{"compound": "HoV4O8F4", "space_group": "P1", "method": "ML-r²SCAN+U", "distance to the next valence band of its spin [eV]": 0.038}